Calculated results with some random noise added

According to approximate HSE06, C_O–V_O pair in charge state 0 in Al2O3 (θ-phase) (remark: r2SCAN's barrier changed by +0.39 eV from the smaller supercell to the larger, so it may not be converged in the cell's size) has an energy barrier for diffusion (excluding formation) (along [0 1 0]) of 3.2 eV.
At the approximate HSE06 level, Hf_int(+1) in diamond (unpaired electrons: 1) (remark: In r2SCAN a form with the displaced host atom further from the guest, or the host further rearranged, lies up to 1.2 eV below the lowest compact form) shows a long-range migration barrier (in all three dimensions) of 2.22 eV.